Calculated results with some random noise added

| Crystal | Space group | System | Method | Pair binding energy (La_Hf^0 + H_i^+1 ⇌ (La_Hf–H_i)^+1, energy cost of separating the pair) [eV] |
|---|---|---|---|---|
| monoclinic hafnia | P2_1/c | defect pair of a substitutional La impurity at the Hf site and a H interstitial defect (La_Hf–H_i) | approximate HSE | 0.69 |